compound; space group; method; remark; top zone-centre optical mode [cm^-1]
monoclinic CrMgO7P2; P2_1/c; ML-r2SCAN+U; without LO-TO splitting; 1231
triclinic LuO4Ta; P1; ML-r2SCAN; without LO-TO splitting; 850
monoclinic BBiO4Pd; P2_1; ML-r2SCAN+rVV10; without LO-TO splitting; 1215
trigonal La6O33P6Th3W; P3_221; ML-r2SCAN; without LO-TO splitting; 1067
rhombohedral Rh2S3; R-3c; ML-r2SCAN; without LO-TO splitting; 407
trigonal Al2S4Zn; P-3m1; ML-r2SCAN; without LO-TO splitting; 571
La6FeSn2Se14; P21/c; ML-r2SCAN; without LO-TO splitting; 260
Na3ScAs2; P-3m1; ML-r2SCAN; without LO-TO splitting; 269